a hexagonal LaGa9Cu3Ir3(10-10) slab [P63/mmc] was studied in ML-r2SCAN meta-GGA, where its work function equals 4.00 eV.
amorphous S38Se62 was studied in ML-HSE06 hybrid DFT (remark: a learned potential made the glass), where its estimated gap without tail states equals 2.57 eV.
The (100) surface of Ca4SnSe5 [I4] (from the bulk band edges) was studied in ML-r2SCAN+rVV10, where its ionization energy equals 4.38 eV.
a tetragonal Fe5Pd3Rh10(100) slab [P4/mmm] was studied in ML-r2SCAN meta-GGA, where its surface energy equals 2.27 J/m2.
Within ML-r2SCAN meta-GGA, Zr3Ga on top of a-ZrO2 (remark: a learned potential made the glass) is found to have a unrelaxed work of separation of 3.79 J/m².
Within ML-r2SCAN+U, K2LiCrF6 [Fm-3m] is found to have a hole mass of 12.3 m_e.
Within ML-r2SCAN meta-GGA, (Ca,Gd)Ox-inserted amorphous SiO2/HfO2 (inserted cations: 50% Ca, 50% Gd) (remark: a learned potential made the glass; this method failed a lab check; the HfO2 is largely crystalline) is found to have a threshold shift of -0.694 V.
Within ML-r2SCAN+U, orthorhombic MgS2O5 [Pbcn] (calculated at 300 K) is found to have an isotopically pure lattice thermal conductivity of 3.4 W/(m K).
triclinic MgFe(HfO3)2 [P-1] (calculated at 300 K) was studied in ML-r2SCAN+U, where its isotopically pure lattice thermal conductivity equals 6.4 W/(m K).
rhombohedral LiTa13O33 [R-3m] was studied in ML-r2SCAN meta-GGA, where its electronic permittivity by r2SCAN equals 4.66.
Within ML-r2SCAN meta-GGA, the Er3Si5/H-terminated diamond(001) metal-semiconductor junction is found to have an interface energy of 1.50 J/m².
rhombohedral LiCoF6 [R-3] was studied in ML-HSE06 hybrid DFT, where its estimated band gap equals 2.62 eV.
monoclinic BaSrMg4Sn4 [C2] was studied in ML-r2SCAN meta-GGA, where its bulk modulus equals 39.8 GPa.
the WB2/O-terminated diamond(001) metal-semiconductor junction was studied in ML-r2SCAN with HSE06 band edges (remark: this method failed a lab check), where its electron barrier equals 3.34 eV.
a rhombohedral Hf2BN(10-14) slab [R-3m] was studied in ML-r2SCAN meta-GGA, where its work function equals 3.66 eV.
Within ML-HSE06 hybrid DFT, cubic Mg6FeO8 [Fm-3m] is found to have an estimated band gap of 3.19 eV.
Within ML-r2SCAN meta-GGA, Pb/Pd site exchange in cubic Pb3Pd20B6 [Fm-3m] (charge: 0) is found to have an energy to exchange two nearby atoms of 1.74 eV.
the Pd2Ga/AlGaN2(10-10) metal-semiconductor junction was studied in ML-r2SCAN with HSE06 band edges (remark: this method failed a lab check), where its electron barrier equals 2.20 eV.
monoclinic Rb2IrH7 [C2/c] was studied in ML-HSE06 hybrid DFT, where its estimated band gap equals 5.11 eV.
Within ML-r2SCAN+rVV10 with HSE06 band edges, hexagonal PtSn(10-11)/cubic Si(100) (remark: this method failed a lab check) is found to have an electron barrier of 0.68 eV.
Within ML-RPBE, a cubic V3Fe(210) slab [Pm-3n] is found to have an adsorption energy of H by RPBE of -0.84 eV.
Fe2Mo3O8 [Cmc21] was studied in ML-r2SCAN+U and PBEsol+U, where its static dielectric constant equals 16.5.
Within ML-r2SCAN meta-GGA, rhombohedral Ba2Ag12Cu5 [R-3m] is found to have a plasma frequency of 4.27 eV.
the WC/Ge(110) metal-semiconductor junction was studied in ML-r2SCAN with HSE06 band edges (remark: this method failed a lab check), where its electron barrier equals 0.46 eV.
In3Mo3Au3S8O4 [P-1] was studied in ML-r2SCAN meta-GGA, where its formation energy equals -1.00 eV/atom.
Within ML-r2SCAN meta-GGA, a-Al16Ge19Se65 (remark: a learned potential made the glass) is found to have a static dielectric constant of 8.9.
C28F38Cl2Cu2N2P2PtS2 [P-1] was studied in ML-r2SCAN+rVV10, where its hole mass equals 14.8 m_e.
Within ML-r2SCAN meta-GGA, a hexagonal Sr4CdHg4S8(11-20) slab [P63cm] (from the bulk band edges) is found to have an ionization energy of 4.94 eV.
Within ML-r2SCAN+rVV10, hexagonal LiTaW3N6 [P6322] is found to have a formation energy of -0.94 eV/atom.
Within ML-RPBE, the (100) surface of MgFe2(TeO4)4 [C2/m] is found to have an adsorption energy of O by RPBE of 3.21 eV.
a tetragonal TiNb5Ir2(111) slab [P-4m2] was studied in ML-r2SCAN meta-GGA, where its surface energy equals 2.77 J/m2.
I dissolved in Co at 500 K was studied in ML-r2SCAN meta-GGA, where its free energy of segregation to grain boundaries equals -1.28 eV.